This document contains no calculations or measurements, only machine-learned estimates of what each named method would give. Some random noise has been added.

Method: estimated r2SCAN; property: interfacial segregation energy (energy at the preferred interface site, taking the semiconductor interior as zero); structure: one Ge atom in place of a host Si atom located at the Si(001)/Nb3Sn boundary (remark: an idealized interface); value: 0.02 eV.
For a vacant O site paired with Bi substituting for O at nearest-neighbour distance in polar orthorhombic HfO2 (remark: all defects neutral), the binding energy expected from estimated HSE06 is about 4.33 eV.
Turning to As substituting for Ge where amorphous La2O3 meets Ge(001) (remark: an idealized interface; a learned potential made the glass), the estimated r2SCAN interfacial dopant segregation energy amounts to -0.9 eV.
For a system consisting of a complex of an extra N atom between lattice sites and one Au atom in an interstitial position at nearest-neighbour separation in rutile SnO2, the estimated HSE06 neutral-pair binding energy (positive when the pair is more stable than its separate neutral parts) is 1.5 eV.
Estimated r2SCAN segregation energy per dopant atom for the Ta_i defect at the buried interface of Au-covered Si(110) (remark: an idealized interface): about -2.93 eV.
For an interface holding 4.3 atoms/nm² of B between Ni(111) and spinel-type MgGa2O4(001) (remark: not checked against measurements), we find the estimated r2SCAN impurity-modified work of separation to be 2.0 J/m².
The neutral complex binding energy for an interstitial Cr atom immediately neighbouring a single Al atom replacing Ga in GaP, according to estimated HSE06, is about 0.5 eV.
System: the B-on-Si substitution adjacent to Co on the Ge sublattice in SiGe (F-43m); functional: estimated HSE06; defect binding energy (pair and separate parts all uncharged, positive means bound): about 0.00 eV.
Using estimated r2SCAN, we find that the segregation energy per atom (most stable interface position minus a position inside the semiconductor) for N on the Si sublattice at the boundary between SiGe(001) and a film of Ag (remark: an idealized interface) is -1.3 eV.
